Crystal & Space group & Method & Hole polaron mass [m_e] \\
\hline
Na3Sc4AgS8 & Pna21 & ML-r2SCAN & 1.57 \\
Cs$_3$SF & R3, no. 146 & ML-r2SCAN & 14.5 \\
Ba$_3$Ga$_3$N$_5$ & P$\bar{1}$, no. 2 & ML-r2SCAN & 3.09 \\
Ca5OS4 & I4 & ML-r2SCAN+rVV10 and r2SCAN & 1.54 \\
Sc$_2$Se$_2$S & R$\bar{3}$m, no. 166 & ML-r2SCAN+rVV10 and r2SCAN & 0.62 \\
AgGaSiS$_4$ & I$\bar{4}$, no. 82 & ML-r2SCAN & 2.20 \\
Bi2TeS5 & Cmcm & ML-r2SCAN & 0.79 \\
RbLiZrS$_3$ & R$\bar{3}$c, no. 167 & ML-r2SCAN+rVV10 and r2SCAN & 1.25 \\
CsNa$_2$Cu$_3$As$_2$ & R$\bar{3}$m, no. 166 & ML-r2SCAN & 0.54 \\
La2InSbO7 & Imma & ML-r2SCAN & 3.18 \\
CuSc$_2$InS$_4$ & P2/m, no. 10 & ML-r2SCAN+rVV10 and r2SCAN & 0.55 \\
ordered BaMg$_{0.5}$Cd$_{1.5}$Sb$_{0.5}$P$_{6.5}$ & P1, no. 1 & ML-r2SCAN+rVV10 and r2SCAN & 0.88 \\
Bi4CdTe7 & P-3m1 & ML-r2SCAN+rVV10 and r2SCAN & 0.254 \\
Y$_2$Te$_3$ & P2$_1$/m, no. 11 & ML-r2SCAN+rVV10 and r2SCAN & 0.54 \\
Sr$_2$SnS$_4$ & Cmce, no. 64 & ML-r2SCAN+rVV10 and r2SCAN & 1.99 \\
Al$_2$GeTe & I$\bar{4}$2d, no. 122 & ML-r2SCAN+rVV10 and r2SCAN & 0.41 \\
CsLaS$_2$ & R$\bar{3}$m, no. 166 & ML-r2SCAN+rVV10 and r2SCAN & 2.27 \\
CsCaMgH5 & I-4 & ML-r2SCAN & 3.15 \\
Zr$_2$Pt$_2$InSb & I$\bar{4}$2d, no. 122 & ML-r2SCAN & 1.13 \\
CeO$_2$ & Pnma, no. 62 & ML-r2SCAN & 2.73 \\
Al$_4$In$_6$Ga$_5$As$_{15}$ & Cmc2$_1$, no. 36 & ML-r2SCAN+rVV10 and r2SCAN & 0.48 \\
InCu$_2$BiAs$_2$P$_2$S$_{12}$ & P$\bar{1}$, no. 2 & ML-r2SCAN+rVV10 and r2SCAN & 2.85 \\
YHfO$_4$ & P$\bar{1}$, no. 2 & ML-r2SCAN & 7.7 \\
CaMgTeSe & P6$_3$mc, no. 186 & ML-r2SCAN+rVV10 and r2SCAN & 0.97 \\